Approximate values: calculated results with some random noise added.

With exchange and correlation described by approximate r²SCAN, the free energy of segregation to grain boundaries for osmium in molybdenum at 400 K is about -1.09 eV.
Entry for a Σ11(332) grain boundary in Ir with substitutional Cl at both the loose and tight sites: approximate r²SCAN segregation energy per defect = about -2.9 eV.
Approximate r2SCAN+rVV10 predicts the work of separation for Im-3m Nb (110) on a P63/mmc BN (0001) substrate (remark: this method failed a lab check: work of separation) to be about 0.39 J/m².
This section concerns vacancy-mediated vanadium diffusion on the gold sublattice in fcc Au (Fm-3m), whose top of the highest hop in which the guest moves in approximate r²SCAN is 0.6 eV.
Evaluating the binding energy (positive if they attract) (between neutral defects) for a complex of a substitutional carbon dopant and a substitutional phosphorus dopant (C_{Si}–P_{Si}) in Si-I with approximate HSE gives -0.2 eV.
Approximate r²SCAN | Ti migration by the interstitial mechanism in GaN (P63mc, wurtzite, charge +3, unpaired electrons: 1) | migration barrier (within the (0 0 1) plane) | about 2.62 eV
Q: What is the approximate r²SCAN segregation energy (from the interior of Al0.25Ga0.75N) for an interstitial hydrogen atom at the interface of Al0.25Ga0.75N grown on (0001)-oriented GaN (2.85×10¹⁴ per cm²)? A: about 0.07 eV.
